Machine-learning estimates, not calculations

| crystal | functional | remark | work of separation [J/m²] |
|---|---|---|---|
| Au(001) on LaOCl(001) (matlockite structure) | ML-r2SCAN+rVV10 | this method failed a lab check: a work of adhesion's change between two substrates | 0.47 |
| Nb2C(100) [Pnma]/Ta5B6(010) [Cmmm] interface | ML-r2SCAN+rVV10 | - | 4.39 |
| Im-3m W(110) on P63/mmc Ru2B3(10-11) | ML-r2SCAN+rVV10 | - | 5.55 |
| MgPd(111) [Pm-3m]/ZnGa2O4(111) [Fd-3m] interface | ML-r2SCAN+rVV10 | this method failed a lab check: work of separation | 3.02 |
| Ni3C(01-12) [R-3c]/YCu5(0001) [P6/mmm] interface | ML-r2SCAN+rVV10 | - | 4.28 |
| Pm-3m VTc(111) on Pm-3m YPt3(111) | ML-r2SCAN+rVV10 | - | 3.92 |
| NiSb(10-10) [P63/mmc]/Nb3Te4(10-10) [P63/m] interface | ML-r2SCAN+rVV10 | - | 1.02 |
| Ce(001)–KMgF3(110) interface | ML-r2SCAN+rVV10 | this method failed a lab check: a work of adhesion's change between two substrates | 0.94 |
| FeNi3(110) [Pm-3m]/Mg2V2O7(010) [P-1] interface | ML-r2SCAN+rVV10 | this method failed a lab check: work of separation | 1.64 |
| TiN(100) [Fm-3m]/YPo(100) [Fm-3m] interface | ML-r2SCAN+rVV10 | - | 0.75 |
| Pd(111) [Fm-3m]/Sr3Sn2O7(100) [Cmcm] interface | ML-r2SCAN+rVV10 | this method failed a lab check: work of separation | 1.03 |
| In(101)–LiGaO2(100) interface | ML-r2SCAN+rVV10 | this method failed a lab check: a work of adhesion's change between two substrates | 1.25 |
| Rh(100) [Fm-3m]/RuAs2(101) [Pnnm] interface | ML-r2SCAN+rVV10 | this method failed a lab check: work of separation | 3.69 |
| F-43m TiNiSn(110) on Fm-3m K2Pt(110) | ML-r2SCAN+rVV10 | - | 1.7 |
| NiAl(110) [Pm-3m]/SiC2N4(110) [Pn-3m] interface | ML-r2SCAN+rVV10 | this method failed a lab check: work of separation | 0.53 |
| Al(110) [Fm-3m]/CdGeAs2(100) [I-42d] interface | ML-r2SCAN+rVV10 | this method failed a lab check: work of separation | 1.15 |
| Ta2GaC(0001) [P63/mmc]/MnSb(10-10) [P63/mmc] interface | ML-r2SCAN+rVV10 | - | 3.02 |
| Ir3Si(001) [I4/mcm]/CrB(010) [Cmcm] interface | ML-r2SCAN+rVV10 | - | 5.44 |
| Mo(110) [Im-3m]/CdAs2O6(10-11) [P-31m] interface | ML-r2SCAN+rVV10 | this method failed a lab check: work of separation | 2.94 |
| Au(110) [Fm-3m]/GaGeTe(0001) [R-3m] interface | ML-r2SCAN+rVV10 | this method failed a lab check: work of separation | 0.73 |
| LaMg2(100) [Fd-3m]/TiO(20-1) [C2/m] interface | ML-r2SCAN+rVV10 | - | 1.8 |
| P63/mmc Re(10-11) on Fm-3m K2Te(111) | ML-r2SCAN+rVV10 | this method failed a lab check: work of separation | 0.85 |
| Sr(111)–ZnO(10−10) interface | ML-r2SCAN+rVV10 | this method failed a lab check: a work of adhesion's change between two substrates | 1.54 |
| Fm-3m YH2(111) on P6/mmm YCo5(0001) | ML-r2SCAN+rVV10 | - | 2.65 |
| Im-3m Cr(111) on F-43m InP(111)A | ML-r2SCAN+rVV10 | this method failed a lab check: work of separation | 3.26 |
| V2AlC(0001) [P63/mmc]/ScAlN2(100) [Pmc21] [wurtzite (11-20)] interface | ML-r2SCAN+rVV10 | this method failed a lab check: work of separation | 3.87 |
| Co2FeAl(110) [Fm-3m]/CdS(100) [F-43m] interface | ML-r2SCAN+rVV10 | this method failed a lab check: work of separation | 2.12 |
| Fd-3m LuIr2(111) on Pm-3m ErMg(100) | ML-r2SCAN+rVV10 | - | 4.09 |
| OsSi(110) [P213]/SiC2N4(110) [Pn-3m] interface | ML-r2SCAN+rVV10 | - | 0.95 |
| HfW2(110) [Fd-3m]/Ti2N(110) [P42/mnm] interface | ML-r2SCAN+rVV10 | - | 4.54 |
| SrSn2As2(0001) [R-3m]/FePt(100) [P4/mmm] interface | ML-r2SCAN+rVV10 | - | 2.23 |
| Fm-3m Tl2PtCl6(100) on P43212 ZnP2(001) | ML-r2SCAN+rVV10 | - | 0.42 |